Machine-learning estimates, not calculations

zircon-type ZrSiO4, Ca on Zr's site next to Ta on Zr's site by ML-estimated HSE06 (remark: shallow levels aren't counted) -> transition level above valence band (+1/-1) 0.7 eV
orthorhombic Si2N2O, Cl_N substitutional defect paired with a single W atom replacing Si at nearest-neighbour distance by ML-estimated HSE06 -> complex binding energy for total charge -4 -0.11 eV